Properties predicted by machine learning (not simulated directly).

We ran ML-DFT-r2SCAN on the (100) surface of Cs4B9S9 (P-1) (from the bulk band edges) and found that its IP is 4.80 eV. We ran ML-r2SCAN+rVV10 on the (001) surface of C15H10KNO5 (P21) (from the bulk band edges) and found that its IP is 5.47 eV. When La₅Sc₃Mn₂N₁₀(100) surface (I4₁/amd, No. 141) (from the bulk band edges) is calculated with ML-DFT-r2SCAN, the IP is 2.84 eV. When the (111) surface of Ba2MnMoO6 (Fm-3m) (from the bulk band edges) is calculated with ML-DFT-HSE06, the IP is 3.91 eV. When calcium metagermanate(0001) surface (R3̄, No. 148) (from the bulk band edges) is calculated with ML-DFT-r2SCAN, the IP is 3.91 eV. We ran ML-DFT-r2SCAN on BeGeP₂(111) surface (P4̄m2, No. 115) (from the bulk band edges) and found that its IP is 5.42 eV. We ran ML-DFT-HSE06 on strontium pyrotantalate(021) surface (C2/m, No. 12) (from the bulk band edges) and found that its IP is 8.07 eV. We ran ML-DFT-r2SCAN on CaSbO₄(001) surface (P2/c, No. 13) (from the bulk band edges) and found that its IP is 7.06 eV.